Neural-network predictions for known or invented materials (not first-principles results):

We ran ML-r2SCAN+rVV10 shifted to the HSE06 gap on orthorhombic Br5 In4 Tl1 in Immm, #71 and found that its birefringence at 589 nm is 0.0233. When monoclinic CuBH8C5NCl in C2/c, #15 is calculated with ML-r2SCAN+rVV10 shifted to the HSE06 gap, the birefringence at 589 nm is 0.25.